Surrogate-model predictions

ZrSiO4 in I41/amd, interstitial I diffusion, zircon-type, charge -1 by surrogate r2SCAN → migration barrier 0.33 eV